## niobium nitride (I41md)
ML-hybrid DFT (HSE06) results
electronic permittivity: 20.4

## a-(In2O3)0.449(SiO2)0.304(ZnO)0.246
ML-r2SCAN+rVV10 results
remark: a learned potential made the glass
density: 5.77 g/cm³